README: all listed values are machine-learned estimates of what the stated method would give and should not be cited as calculations or measurements. Some random noise has been added.

ML-predicted r²SCAN segregation energy for the Cr interstitial at the plane of contact between La4Rh3 and Si (111) (remark: an idealized interface): -2.0 eV.
For a system consisting of a single Fe adatom directly beside a vacancy on the W sublattice in 1L WS2, the ML-predicted HSE06 neutral-state binding energy is 5.0 eV.
The ML-predicted HSE06 value of the association energy (neutral defects, positive = bound) for La on Zn's site next to interstitial S in wurtzite ZnO (P63mc) is 2.3 eV.
Within ML-predicted HSE06, the binding energy (positive if they attract) (between neutral defects) for the In_Ge–Zn_i complex in diamond-cubic Ge comes to about 1.35 eV.
The entry for RuAl (110)/HfO2 (111) (baddeleyite type) with an amount of Mg equivalent to 1/4 ML between film and substrate (remark: not checked against measurements) records the ML-predicted r²SCAN relaxed work of separation as about 0.7 J m⁻².
ML-predicted HSE06 predicts the interstitial detachment energy (cost of moving the added interstitial far from the cluster, all species neutral) for a single Ta interstitial trapped by a vacancy whose nearest neighbours include three Al in silicon (Si) to be about 2.2 eV.
